Estimates, from a fitted model

ML-estimated static dielectric constant
Li2HgO2 = 7.7
Al0.81B0.19N = 9.7
Mg2V2Se7 = 12.6
Os0.05Fe0.95H2 = 16.0
La2EuO4 = 24.0
Na0.14Ag1.86MoO4 = 9.7
NiPtBr6 = 6.4
Zn0.01Cd0.99S = 8.6
Ti0.25Si0.25Hf0.25Sn0.25O1.8Se0.2 = 19.0
ZnPt0.27Ti0.73O3 = 21.1
CsC3 = 5.8
C0.245Se0.005Si0.25Hf0.25Sn0.25O2 = 8.9
K2Ti6S13 = 26.0
Be0.26Mg0.74O = 9.6
Ca3MoO6 = 18.4
Li4Be3Sb3ClO12 = 7.6
Pr7LaSb2O17 = 22.5
Ba3MgO4 = 20.8
YFe3(AlO3)4 = 19.7
Sr2ZnTeS6 (C2/m) = 13.1
Ca2NdPO6 = 14.5
Bi0.1Gd0.9VO4 = 12.5
FeH11Br2O6 = 5.9
Nb12WO33 = 44.6
RbAsO3 = 6.6
Ba1.9Ca0.1Ce0.018DyNbO6.04 = 41.2
TiLa2SnO6 = 60
Ca2Si2NiO7 = 11.4
Zr4Ta6Zn3P2O31 = 21.2
BaCaCuO3 = 15.5
Sr2CdSi2O7 (P-421m) = 9.1
Sr0.1Ca0.9TiS3 (Pm-3m, cubic) = 127